crystal & symmetry & case & theory & remark & result \\
\hline
Te$_{2}$ZnO$_{5}$ & Pbca & - & ML-r2SCAN & - & electronic dielectric permittivity ε$_{el}$ (r2SCAN meta-GGA) 4.36 \\
LiCa$_{2}$Al & Fm$\bar{3}$m & - & ML-r2SCAN & - & bulk resistivity at room temperature 49 μΩ cm \\
Ge$_{37}$Sb$_{23}$Se$_{40}$ glass (at.%) & - & - & ML-r2SCAN+rVV10 & a learned potential made the glass & Young's modulus 31.2 GPa \\
amorphous Sb62Se36P2 & - & - & ML-r2SCAN+rVV10 & a learned potential made the glass & Young's modulus 25.5 GPa \\
Zr$_{2}$CoCuSn$_{2}$ & P3m1 & - & ML-r2SCAN+rVV10 & - & bulk modulus B 126 GPa \\
Ac$_{2}$Si$_{2}$S$_{7}$ & P2$_{1}$/c & - & ML-DD-RSH-CAM with spin-orbit coupling & - & predicted energy gap 4.37 eV \\
Bi$_{2}$Cu$_{2}$O$_{5}$ & P4$_{2}$/m & - & ML-r2SCAN & without LO-TO splitting & highest Γ-point phonon frequency 594 1/cm \\
body-centered cubic Nb & - & dilute Al impurity & ML-r2SCAN & - & solution energy relative to the elemental solute -0.75 eV \\
(Ta$_{2}$O$_{5}$)$_{0.771}$(SnO$_{2}$)$_{0.165}$(Al$_{2}$O$_{3}$)$_{0.064}$ glass & - & - & ML-r2SCAN with HSE06's shift & a learned potential made the glass; this method failed a lab check & predicted Tauc gap 4.62 eV \\
Bi$_{16}$O$_{7}$SeF$_{32}$(101) slab & P1 & - & ML-r2SCAN+rVV10 & - & surface energy 0.52 J m⁻² \\
Ba$_{2}$CrMoO$_{6}$ & I4/mmm & - & ML-r2SCAN+U & without LO-TO splitting & highest Γ-point phonon frequency 765 1/cm \\
cubic TiN(100)/rhombohedral MgTiO$_{3}$(01$\bar{1}$2) interface & - & - & ML-r2SCAN+rVV10 & this method failed a lab check & work of separation per unit area 1.55 J m⁻² \\